Learned estimates of DFT results:

tetragonal Ir4 Pt3 Rh1 Sc2 (P-4m2) was studied in ML-r2SCAN meta-GGA, where its Drude plasma frequency equals 3.92 eV.
Within ML-r2SCAN meta-GGA, Y2Ni6Ga (C2/m) is found to have a Drude plasma frequency of 3.17 eV.